To the reader: each result here is what a machine-learned model estimates the named functional would give, not a calculation or measurement. Some random noise has been added.

The binding energy (cost of moving the two defects far apart, all species neutral) that surrogate HSE06 assigns to substitutional Ag on the Si site with a single B interstitial as its nearest neighbour in SiGe is about 2.60 eV.
If you need the binding energy (neutral pair relative to its separate neutral parts, positive if bound) for a single Ca atom replacing Si with the Cr-on-Si substitution as its nearest neighbour in silicon, surrogate HSE06 gives 2.2 eV.
The surrogate HSE06 result for the association energy (energy released on pairing, with all species neutral) of the nearest-neighbour pair of the Hf interstitial and the Ru interstitial in germanium is 1.5 eV.
In the case of the Ti interstitial where Hf3Si2 (U3Si2 type) meets Ge(111) (remark: an idealized interface), the segregation energy (energy change on moving the dopant from inside the semiconductor to its most stable interface site) from surrogate r2SCAN is -3.00 eV.
Q: What is the surrogate HSE06 neutral complex binding energy for the Zn vacancy paired with substitutional As on the Zn site at nearest-neighbour distance in ZnSe? A: about 2.9 eV.
Next is Ru at an interstitial site at the boundary between Ge(001) and a film of Hf3Rh5 (relaxed from COD 1523697) (remark: an idealized interface), where surrogate r2SCAN puts the segregation energy (final minus initial energy as the dopant leaves the semiconductor interior for the best interface site) at about -2.6 eV.
Here the dopant segregation energy for Al substituting for Si at the plane of contact between TaSn2 (relaxed from COD 1527604) and SiGe(001) (remark: an idealized interface) is given by surrogate r2SCAN as about -0.7 eV.
The incremental binding energy (separate cluster and interstitial minus the combined complex, all neutral) that surrogate HSE06 assigns to the Pd interstitial attached to the ZnV complex in Ge is 3.42 eV.
For the binding energy (energy released when two neutral defects form a neutral pair) of the Na_Ge substitutional defect and C at an interstitial site on neighbouring sites in SiGe, ordered as zinc blende (the real alloy is random), surrogate HSE06 yields 3.81 eV.
Surrogate HSE06 predicts the trapping energy (energy released when the neutral cluster binds one more neutral interstitial) for the defect in silicon made by adding Nb at an interstitial site to a complex of one vacancy and two Zn on adjoining lattice sites to be about 2.42 eV.
In the case of a single Sn atom replacing Si where Rh2Si meets SiGe(001) (remark: an idealized interface), the segregation energy from surrogate r2SCAN is about -0.65 eV.
Modelling an interface between Cr and Si(111) containing a single H interstitial (remark: an idealized interface) with surrogate r2SCAN, one finds that the segregation energy (minimum dopant energy over interface sites minus its energy within the semiconductor) is about -1.22 eV.
The entry for an empty N lattice site next to the Re_Si substitutional defect in Si3N4 (P63/m) (remark: all defects neutral) records the surrogate HSE06 defect-defect binding energy as 4.84 eV.
The surrogate r2SCAN+rVV10 result for the relaxed adhesion energy (work per area to split the interface, minimized over which surface keeps the impurity) of the Pt(001)/SrMoO4(112) (scheelite structure) interface with an amount of F equivalent to 1/3 ML (remark: this method failed a lab check: a work of adhesion's change between two substrates) is about 1.2 J/m2.
The best-site segregation energy that surrogate r2SCAN assigns to substitutional Be on the Ge site in the interfacial region of Sb (arsenic type)/Ge(110) (remark: an idealized interface) is -0.4 eV.
